Surrogate-model predictions

TaSi$_{2}$ (0001)/CaAgAs (10$\bar{1}$0) by ML-predicted r²SCAN+rVV10 (remark: this method failed a lab check: work of separation) → work of separation 2.13 J/m²
MoP (0001)/Cs$_{2}$PtC$_{2}$ (10$\bar{1}$0) by ML-predicted r²SCAN+rVV10 (remark: this method failed a lab check: work of separation) → work of separation 0.89 J/m²
LaMg (100)/NbGa$_{3}$ (001) by ML-predicted r²SCAN+rVV10 → work of separation 2.74 J/m²
cubic PbTiO$_{3}$ (100)/MnSe (100) by ML-predicted r²SCAN+rVV10 → work of separation 1.29 J/m²
Ti$_{3}$O (10$\bar{1}$0)/SnO (001) by ML-predicted r²SCAN+rVV10 (remark: this method failed a lab check: work of separation) → work of separation 1.23 J/m²
cubic PbTiO$_{3}$ (110)/GaSb (110) by ML-predicted r²SCAN+rVV10 → work of separation 0.54 J/m²
YSi (010)/VN (100) by ML-predicted r²SCAN+rVV10 → work of separation 1.87 J/m²
P4/mbm Hf3Ge2(110) on P3221 SiO2(10-10) by ML-predicted r²SCAN+rVV10 (remark: this method failed a lab check: work of separation) → work of separation 3.19 J/m²
rhombohedral Al$_{2}$O$_{3}$ (0001)/BaS$_{3}$ (100) by ML-predicted r²SCAN+rVV10 → work of separation 1.02 J/m²
β-Co (110)/WSi$_{2}$ (001) by ML-predicted r²SCAN+rVV10 → work of separation 4.1 J/m²
CoPt (101)/RuAs$_{2}$ (010) by ML-predicted r²SCAN+rVV10 (remark: this method failed a lab check: work of separation) → work of separation 2.55 J/m²
FeRh (100)/Ir$_{2}$Si (010) by ML-predicted r²SCAN+rVV10 → work of separation 4.52 J/m²
Mo$_{3}$Te$_{4}$ (01$\bar{1}$2)/ZrS$_{3}$ (001) by ML-predicted r²SCAN+rVV10 (remark: this method failed a lab check: work of separation) → work of separation 0.18 J/m²
Fm-3m Co2MnGa(100) on Pm-3m HoRh(111) by ML-predicted r²SCAN+rVV10 → work of separation 3.9 J/m²
TaSi$_{2}$ (10$\bar{1}$1)/GeSe (100) by ML-predicted r²SCAN+rVV10 (remark: this method failed a lab check: work of separation) → work of separation 1.06 J/m²
Cmcm ZrSi2(001) on Pm-3m Sr3SnO(100) by ML-predicted r²SCAN+rVV10 → work of separation 1.47 J/m²